Surrogate-model predictions

ML-predicted r²SCAN+rVV10 run on NiAl(110) [Pm3̄m]/Ta₃B₂(111) [P4/mbm] interface finished: W_sep = 3.79 J/m^2
ML-predicted r²SCAN+rVV10 run on I-42d AgAlTe2(101) on P42/mnm SnO2(110) finished: W_sep = 1.32 J/m^2
ML-predicted r²SCAN+rVV10 run on SiO₂(001) [I4̄2d]/Si₂CN₄(100) [Aea2] interface finished: W_sep = 1.05 J/m^2
ML-predicted r²SCAN+rVV10 run on ZrS(001) [P4/nmm]/Co₃O₄(100) [Fd3̄m] interface (remark: this method failed a lab check: work of separation) finished: W_sep = 2.64 J/m^2
ML-predicted r²SCAN+rVV10 run on TaC(001) covered by Pd(001) (remark: this method has passed no lab check, and failed one on pairs that react) finished: W_sep = 3.32 J/m^2
ML-predicted r²SCAN+rVV10 run on ZnS(111)A [F4̄3m]/Sm₂O₂S(0001) [P3̄m1] interface finished: W_sep = 0.81 J/m^2
ML-predicted r²SCAN+rVV10 run on TiSi₂(111) [Fddd]/YSi₂(101̄1) [P6/mmm] interface finished: W_sep = 1.63 J/m^2
ML-predicted r²SCAN+rVV10 run on Au(100) [Fm3̄m]/WB₂(101̄2) [P6₃/mmc] interface finished: W_sep = 3.04 J/m^2
ML-predicted r²SCAN+rVV10 run on LiZn(100) [Fd3̄m]/ScPtSb(110) [F4̄3m] interface (remark: this method failed a lab check: work of separation) finished: W_sep = 1.72 J/m^2
ML-predicted r²SCAN+rVV10 run on NiB(010) [Cmcm]/VTc(111) [Pm3̄m] interface finished: W_sep = 4.4 J/m^2
ML-predicted r²SCAN+rVV10 run on LuPd(110) [Pm3̄m]/LaRh(010) [Cmcm] interface finished: W_sep = 1.82 J/m^2
ML-predicted r²SCAN+rVV10 run on V₃S(110) [I4̄2m]/ZrN(100) [Fm3̄m] interface finished: W_sep = 3.51 J/m^2
ML-predicted r²SCAN+rVV10 run on TbMg(100) [Pm3̄m]/Nb₃Au(111) [Pm3̄n] interface finished: W_sep = 3.16 J/m^2
ML-predicted r²SCAN+rVV10 run on Cu(110) [Fm3̄m]/Rb₂CaH₄(001) [I4/mmm] interface (remark: this method failed a lab check: work of separation) finished: W_sep = 0.82 J/m^2
ML-predicted r²SCAN+rVV10 run on CuAu₃(100) [Pm3̄m]/SrHfO₃(101) [Pnma] interface (remark: this method failed a lab check: work of separation) finished: W_sep = 1.44 J/m^2
ML-predicted r²SCAN+rVV10 run on SrPd₂(111) [Fd3̄m]/YCu₅(101̄0) [P6/mmm] interface finished: W_sep = 2.19 J/m^2